Output of a DFT surrogate for real and hypothetical materials (not first-principles results):

ML-HSE06 gives HgZn2Mg2Te5 in I-4m2 an estimated minimum direct band gap of 1.86 eV.
ML-r2SCAN+rVV10 gives Na2Sc2TeS3 in C2 an estimated minimum direct band gap of 1.70 eV.
ML-GW (G₀W₀@r2SCAN) gives trigonal Tb2O2S in P-3m1, No. 164 (remark: 4f levels left out) an estimated minimum direct band gap of 5.09 eV.
ML-HSE06 predicts that orthorhombic KGeTaO5 in Pna21, No. 33 has an estimated minimum direct band gap of 5.48 eV.
ML-HSE06 gives triclinic C16H20TaNO2 in P-1, No. 2 an estimated minimum direct band gap of 3.43 eV.
ML-HSE06 gives monoclinic Sr2CdO3 in C2/m, No. 12 an estimated minimum direct band gap of 3.75 eV.
ML-HSE06 predicts that monoclinic Cs3RhF6 in P21/c, No. 14 has an estimated minimum direct band gap of 4.62 eV.
ML-HSE06 gives YVSe2O2 in P-1 an estimated minimum direct band gap of 1.64 eV.
ML-r2SCAN+U predicts that rhombohedral CaSnPtSb2(PO4)6 in R3, No. 146 has an estimated minimum direct band gap of 2.08 eV.
ML-HSE06 gives rhombohedral Ta3B(PO4)6 in R3, No. 146 an estimated minimum direct band gap of 5.46 eV.
ML-HSE06 gives triclinic Fe5Mo3As3O24 in P1, No. 1 an estimated minimum direct band gap of 3.39 eV.
ML-HSE06 predicts that orthorhombic Nd4ZnPtO8 in Cmce, No. 64 (remark: 4f levels left out) has an estimated minimum direct band gap of 2.78 eV.